Estimated by a model fitted to DFT

GaN, -2 state of S interstitial, wurtzite by surrogate r2SCAN -> migration barrier 1.27 eV
GaSb in F-43m, Au migration by the interstitial mechanism, zinc-blende, charge +1 by ML-predicted r2SCAN -> migration barrier 0.34 eV
CaF2 in Fm-3m, Ca-site Ta with an adjacent Ca vacancy in charge state -1, fluorite-type by ML-predicted HSE06 -> migration barrier 2.65 eV
ZrSiO4, O-site S with an adjacent O vacancy in charge state 0, zircon-type by surrogate HSE06 -> activation energy for migration 4.16 eV
HfO2 in Pca21, vacancy-assisted As on Hf sites (with V_Hf) in charge state -3, polar orthorhombic by ML-estimated r2SCAN -> hopping barrier for long-range diffusion 2.75 eV
SiC in P63mc, interstitial N atoms in the +2 charge state, 4H by estimated r2SCAN -> rate-limiting migration barrier 2.17 eV
Si in Fd-3m, migration of interstitial Cr, diamond-cubic, charge 0 by ML-estimated HSE06 -> diffusion barrier 0.96 eV
Cu2O in Pn-3m, potassium migration by the interstitial mechanism, cuprite, charge +1 by surrogate r2SCAN -> rate-limiting migration barrier 0.23 eV
Si3N4, C_i(+2), β-phase by ML-estimated HSE06 -> migration barrier 1.08 eV
ZnS in F-43m, vacancy-mediated Ti_Zn (V_Zn partner) in charge state 0, zinc-blende by ML-estimated r2SCAN -> migration barrier 1.61 eV
hafnon, HfSiO4, interstitial Mn in charge state +1 by ML-HSE06 -> migration energy 0.61 eV
monoclinic ZrO2, Be on the Zr site paired with a Zr vacancy, q = -6 by ML-estimated r2SCAN -> migration barrier 1.84 eV
La2O3 in P-3m1, diffusing As interstitials in the +5 charge state, hexagonal by ML-estimated r2SCAN -> hopping barrier for long-range diffusion 2.12 eV
Y2O3, Nb in interstitial configuration with charge +3, bixbyite by ML-predicted r2SCAN -> migration enthalpy 1.89 eV
SiO2 in P3221, migration of interstitial Au, α-quartz, charge +3 by surrogate r2SCAN -> activation energy for migration 0.58 eV
GeO2 in P42/mnm, As interstitial in the +5 charge state, rutile by ML-predicted HSE06 -> rate-limiting migration barrier 1.21 eV
bcc Nb, Pd_Nb with a neighbouring V_Nb by ML-estimated r2SCAN -> energy barrier for diffusion (excluding formation) 1.25 eV
zinc-blende ZnSe, mobile interstitial Br in the -1 charge state by ML-r2SCAN -> migration barrier 0.84 eV
TiO2, interstitially diffusing Ni in the +3 charge state, rutile by ML-estimated HSE06 -> rate-limiting migration barrier 0.94 eV
In0.5Ga0.5As, with In and Ga in alternate (001) planes (the real alloy is mostly random), Zn in interstitial configuration, q = 0 by surrogate r2SCAN -> migration barrier 0.56 eV
Ga2O3 in C2/m, P substituting O and migrating via a O vacancy carrying total charge +3, β-phase by ML-predicted r2SCAN -> migration barrier 2.21 eV
Al2O3 in C2/m, -5 state of Al-site Na with an adjacent Al vacancy, θ-phase by ML-r2SCAN -> migration barrier 2.68 eV
C in Fd-3m, +2 state of interstitially diffusing Cu, diamond-cubic by ML-HSE06 -> kinetic barrier to long-range diffusion 0.75 eV
zinc-blende ZnTe, Si interstitial [+2] by ML-predicted r2SCAN -> migration barrier 0.7 eV